Predictions of a model fitted to DFT for known or invented materials:

amorphous W62La38 oxynitride with 66% N
functional: ML-r2SCAN+rVV10
remark: a learned potential made the glass
Young's modulus: 94 GPa

a-C:H (36 at.% H, 1.654 g/cm3)
functional: ML-r2SCAN+rVV10
remark: a learned potential made the glass
Young's modulus: 89 GPa